Formula, Symmetry, System, Functional, Remark, Result
PaRb3Te4, Cmmm, "vacancy on the Te sublattice (V_Te), in the growth that favours it most", ML-r²SCAN+rVV10 with HSE06 band edges, further charges may be stable, midgap formation energy 0.80 eV
GaAuBaGe2, I-4m2, -, ML-r²SCAN, -, shear modulus 26.3 GPa
"amorphous SiO2/HfO2 interface with 10.9×10¹⁴ cations per cm² (50% Ag, 50% Ho) added as an oxide layer", -, -, ML-r²SCAN, a learned potential made the glass; this method failed a lab check; the HfO2 is largely crystalline, ΔV_T -0.828 V
Ca2TePo, P4/mmm, -, ML-r²SCAN+rVV10, -, electron band mass 0.38 m₀
ZrTiAsP, P63mc, "neutral As vacancy, As-rich", ML-r²SCAN, -, defect formation energy 3.59 eV
amorphous Si59Y22Al19 oxynitride with 20% N, -, -, ML-HSE, a learned potential made the glass, estimated electronic gap counting tail states 4.75 eV
MgZnSeS, R3m, C on Se's site, ML-r²SCAN with HSE06 band edges, further charges may be stable, (0/−1) level relative to the valence band maximum 1.15 eV
RuAsS, P21/c, -, ML-r²SCAN, -, K_0 164 GPa
PdBi2/single-layer GaS junction, -, -, ML-r²SCAN+rVV10, -, energy per unit area to separate the interface into unrelaxed slabs 0.25 J m-2
PdSc2MgN4 (0 1 0) surface, Pc, -, ML-r²SCAN+rVV10, -, ionization potential (IP) 4.12 eV
Sn2SrO5, I4mm, -, ML-r²SCAN, -, optical permittivity ε_opt 3.74
cubic SnTe(100)/cubic Ge(110) heterojunction, -, -, ML-r²SCAN+rVV10 with HSE06 band edges, -, valence band offset (SnTe relative to Ge) 0.07 eV
Cd28H20CoN8O12, C2, -, ML-r²SCAN+rVV10, -, enthalpy of formation -0.44 eV per atom
AuRbSe3, C2/c, -, ML-r²SCAN+rVV10, -, enthalpy of formation -0.50 eV per atom
"ZnTe/In0.875Ga0.125As heterojunction, pseudomorphic on GaSb(110)", -, -, ML-HSE06 + spin-orbit coupling, this method failed a lab check, conduction band offset (In0.875Ga0.125As relative to ZnTe) -1.58 eV
CuErGe2 (0 1 0) surface, Cmcm, -, ML-RPBE, -, ΔE_O (RPBE) -0.40 eV